{"compound": "amorphous BeZrO3 on Si", "method": "ML-r2SCAN with hybrid band edges", "remark": "a learned potential made the glass; this method failed a lab check", "conduction band offset (BeZrO₃ relative to Si) [eV]": 1.52}
{"compound": "KLi₂AsS₄", "space_group": "I4̄2m, #121", "method": "ML-r2SCAN+rVV10", "formation energy per atom [eV atom⁻¹]": -1.00}
{"compound": "TiN(110)–Sb₂Te₃ monolayer interface", "method": "ML-r2SCAN+rVV10", "unrelaxed W_sep [J m⁻²]": 1.62}
{"compound": "Y₇FeSb₂₁As₃S₄₈", "space_group": "P1̄, #2", "method": "ML-r2SCAN+rVV10", "electron band mass [mₑ]": 5.5}
{"compound": "Co₇AsP₃", "space_group": "I4/mmm, #139", "system": "P/Co site exchange, charge: 0", "method": "ML-r2SCAN+rVV10", "site-exchange energy for two neighboring atoms [eV]": 3.13}
{"compound": "C₂₆H₆F₄N₄S₄", "space_group": "P1̄, #2", "system": "(11̄0)-oriented surface", "method": "ML-r2SCAN+rVV10", "surface energy γ [J m⁻²]": 0.15}
{"compound": "Ho₃WB₇", "space_group": "Cmcm, #63", "system": "(010)-oriented surface", "method": "ML-DFT (r2SCAN)", "E_vac − E_F [eV]": 3.16}
{"compound": "Ag(100)–GaSe monolayer interface", "method": "ML-r2SCAN+rVV10 with HSE06 band edges", "remark": "this method failed a lab check", "electron injection barrier [eV]": 0.60}
{"compound": "Au₂Bi/SiGe(001) stack", "method": "ML-r2SCAN with HSE06 band edges", "remark": "this method failed a lab check", "electron injection barrier [eV]": 0.79}
{"compound": "Hg2CdSe3", "space_group": "Imm2", "method": "ML-r2SCAN+rVV10", "formation energy per atom [eV atom⁻¹]": -0.40}
{"compound": "La2IrPd3In4", "space_group": "P-4m2", "method": "ML-DFT (r2SCAN)", "elastic shear modulus [GPa]": 16.6}
{"compound": "amorphous La43Sn28Cr18Zn11 oxide", "method": "ML-r2SCAN+rVV10", "remark": "a learned potential made the glass", "formation energy relative to the pure elements [eV atom⁻¹]": -2.75}